Surrogate-model predictions

At the ML-predicted r²SCAN+rVV10 level, the Ag3AsSe3(11-20) (R3c)/BaZnOS(110) (Cmcm) interface shows a W_sep of 0.9 J m-2.

According to ML-predicted r²SCAN+rVV10, the Nb5Ge3(110) (I4/mcm)/Ta2N(10-10) (P-31m) interface has a W_sep of 4.4 J m-2.

At the ML-predicted r²SCAN+rVV10 level, the CdP2(100) (Pna21)/AlGaN2(100) (Pmc21) [wurtzite (11-20)] interface shows a W_sep of 1 J m-2.

At the ML-predicted r²SCAN+rVV10 level, the MgAg(110) (Pm-3m)/Y2C(0001) (R-3m) interface shows a W_sep of 2.1 J m-2.

At the ML-predicted r²SCAN+rVV10 level, the SiO2(101) (P41212)/LaBO3(100) (Pnma) interface shows a W_sep of 2.8 J m-2.

According to ML-predicted r²SCAN+rVV10, P63/mmc Cr2AlC(0001) on I4/mmm Li2CN2(101) (remark: this method failed a lab check: work of separation) has a W_sep of 0.8 J m-2.

At the ML-predicted r²SCAN+rVV10 level, the Ge3N4(10-10) (P31c)/AgLaOS(102) (P4/nmm) interface shows a W_sep of 1.3 J m-2.

According to ML-predicted r²SCAN+rVV10, the Ta2GaC(0001) (P63/mmc)/Tm2O2S(0001) (P-3m1) interface (remark: this method failed a lab check: work of separation) has a W_sep of 2.6 J m-2.

According to ML-predicted r²SCAN+rVV10, the Mg(10-10) (P63/mmc)/ScTaO4(110) (P2/c) interface (remark: this method failed a lab check: work of separation) has a W_sep of 1.1 J m-2.

According to ML-predicted r²SCAN+rVV10, the BaGeF6(01-12) (R-3m)/Sr4As2O(001) (I4/mmm) interface has a W_sep of 0.7 J m-2.

At the ML-predicted r²SCAN+rVV10 level, I-42d CdSnAs2(110) on F-43m CdS(110) shows a W_sep of 1.2 J m-2.

At the ML-predicted r²SCAN+rVV10 level, Ta2O5(110) (B-type pentoxide structure) covered by K(110) (remark: this method failed a lab check: a work of adhesion's change between two substrates) shows a W_sep of 1.2 J m-2.

According to ML-predicted r²SCAN+rVV10, Fd-3m Bi2Ir2O7(111) on P63/mmc Cr2AlC(0001) has a W_sep of 4.1 J m-2.

At the ML-predicted r²SCAN+rVV10 level, the Hf(10-11) (P63/mmc)/BP(111)B (F-43m) interface (remark: this method failed a lab check: work of separation) shows a W_sep of 4.1 J m-2.

At the ML-predicted r²SCAN+rVV10 level, the WTe2(001) (Pmn21)/Ba2ZnAs2(010) (Ibam) interface (remark: this method failed a lab check: work of separation) shows a W_sep of 0.6 J m-2.

According to ML-predicted r²SCAN+rVV10, I4/mmm Hf3Te2(001) on Fm-3m BaSe(100) (remark: this method failed a lab check: work of separation) has a W_sep of 0.3 J m-2.

According to ML-predicted r²SCAN+rVV10, the TaNi3(010) (Pmmn)/FeSi(100) (P213) interface (remark: this method failed a lab check: work of separation) has a W_sep of 5.2 J m-2.

According to ML-predicted r²SCAN+rVV10, the NbO2(100) (I41/a)/CuInO2(01-12) (R-3m) interface has a W_sep of 1.1 J m-2.

According to ML-predicted r²SCAN+rVV10, the Au(100) (Fm-3m)/Zr3Al3C5(0001) (P63/mmc) interface has a W_sep of 3.1 J m-2.

According to ML-predicted r²SCAN+rVV10, the Cr2AlC(0001) (P63/mmc)/NbTe4(100) (P4/mcc) interface has a W_sep of 2.1 J m-2.

According to ML-predicted r²SCAN+rVV10, the Si(110) (Fd-3m)/BaAu2O4(112) (I41/a) interface has a W_sep of 4.3 J m-2.

According to ML-predicted r²SCAN+rVV10, the PdS(001) (P42/m)/LaSF(001) (P4/nmm) interface has a W_sep of 0.8 J m-2.

According to ML-predicted r²SCAN+rVV10, the YbIn(111) (Pm-3m)/Nb4AlC3(0001) (P63/mmc) interface has a W_sep of 2.8 J m-2.

At the ML-predicted r²SCAN+rVV10 level, Pm-3m VTc(110) on P21/c ZrO2(11-1) (remark: this method failed a lab check: work of separation) shows a W_sep of 2.2 J m-2.